Machine-learning estimates, not calculations

crystal	system	theory	result
silicon	mobile interstitial Br [-1]	ML-predicted HSE06	migration barrier 1.23 eV
polar orthorhombic HfO2	Cd on Hf's site next to interstitial O	surrogate HSE06	binding energy for all-neutral constituents 1.25 eV